These calculated values have been blurred a little, so none is exact

[approximate HSE06] α-Al2O3, nearest-neighbour configuration of Si on the Al sublattice and the Hf-on-Al substitution: binding energy of the complex formed via Hf_Al(+1) + Si_Al(+1) → Hf_Al–Si_Al(+2) = -0.87 eV
[approximate HSE06] monoclinic HfO2, substitutional Zr on the Hf sublattice beside Ti on the Hf site: energy gain upon Ti_Hf(-1) + Zr_Hf(0) → Ti_Hf–Zr_Hf(-1) = -0.32 eV